Machine-learning estimates, not calculations

With ML-r2SCAN+rVV10, we obtain for Cmcm BaCu4S3(010) on Pnma Ca2Ge(001) a work of separation W_sep of 1.01 J m-2.
Calculations on CoSi (110) (P213) on Sr2SnS4 (100) (Ama2) with ML-r2SCAN+rVV10 (remark: this method failed a lab check: work of separation) yield a work of separation W_sep of 0.75 J m-2.
With ML-r2SCAN+rVV10, we obtain for P3121 IrGe4(10-11) on Amm2 BaTiO3(010) (remark: this method failed a lab check: work of separation) a work of separation W_sep of 0.81 J m-2.
Calculations on AlInAs2 (100) (P-4m2) [zincblende (110)] on CaZrO3 (001) (Pnma) with ML-r2SCAN+rVV10 yield a work of separation W_sep of 1.82 J m-2.
With ML-r2SCAN+rVV10, we obtain for RuAl (110) (Pm-3m) on Bi2O3 (010) (P21/c) (remark: this method failed a lab check: work of separation) a work of separation W_sep of 0.97 J m-2.
Calculations on CdS (10-10) (P63mc) on SrSi6N8 (010) (Imm2) with ML-r2SCAN+rVV10 yield a work of separation W_sep of 0.81 J m-2.
Calculations on P6/mmm ZrB2(11-20) on Pm-3m SrMg(100) with ML-r2SCAN+rVV10 yield a work of separation W_sep of 2.63 J m-2.
With ML-r2SCAN+rVV10, we obtain for Ga (111) (Cmce) on Mg3NF3 (100) (Pm-3m) (remark: this method failed a lab check: work of separation) a work of separation W_sep of 0.92 J m-2.